Neural-network predictions for materials that may not exist

We ran ML-r²SCAN on Bi1 Mo4 Pd15 (P4/mmm, tetragonal) and found that its reflectance (550 nm) is 62.8 %.
When B1 Cu1 Mg1 Pd2 (P4/mmm, tetragonal) is calculated with ML-r²SCAN, the reflectance (550 nm) is 56.9 %.
When In6 Mo2 Ta1 (C2/m, monoclinic) is calculated with ML-r²SCAN, the reflectance (550 nm) is 57.1 %.
We ran ML-r²SCAN on Au3 Co1 Si4 Sr2 (P-4m2, tetragonal) and found that its reflectance (550 nm) is 49.6 %.
We ran ML-r²SCAN on In4 Pd1 Ru1 Y2 (Amm2, orthorhombic) and found that its reflectance (550 nm) is 49.9 %.
We ran ML-r²SCAN on Au1 Cu5 Zn2 (Pbam, orthorhombic) and found that its reflectance (550 nm) is 67.3 %.
When Au1 In1 Pt2 (P21/m, monoclinic) is calculated with ML-r²SCAN, the reflectance (550 nm) is 56.5 %.
We ran ML-r²SCAN on Sc2Ni3IrSi4 (P-4m2) and found that its reflectance (550 nm) is 48.9 %.
We ran ML-r2SCAN+rVV10 on In3 Sb1 Te2 (I4/mmm, tetragonal) and found that its reflectance (550 nm) is 55.9 %.
We ran ML-r²SCAN on In1 Pd1 Rh1 Ti1 (I-4m2, tetragonal) and found that its reflectance (550 nm) is 53.0 %.
When Fe1 Ge2 Ni5 (I41/amd, tetragonal) is calculated with ML-r²SCAN, the reflectance (550 nm) is 60.1 %.
When Ge2 Ni1 Sr1 (Cmcm, orthorhombic) is calculated with ML-r²SCAN, the reflectance (550 nm) is 40.3 %.